Properties predicted by machine learning for possibly hypothetical materials (not calculations):

ML-r²SCAN+rVV10 gives Ba6La3Eu3Ta4Se21 (C2/m, no. 12) an interband ε2 (5 eV) of 7.42.